Neural-network predictions for real and hypothetical materials (not calculations):

## CsRbCa<sub>2</sub>HfNb<sub>2</sub>O<sub>10</sub> in #4
ML-r²SCAN results
low-frequency dielectric constant: 23